F-43m ZnTe(110) on P2/c Lu2WO6(001); ML-r2SCAN+rVV10 with HSE06 band edges; ΔEv (ZnTe relative to Lu2WO6) 3.20 eV
AlVO4 in Cmcm, Al vacancy (Va_Al) diffusion, ion charge: 3, path: the easiest; ML-r2SCAN on a learned potential's paths; migration energy ΔEm 1.93 eV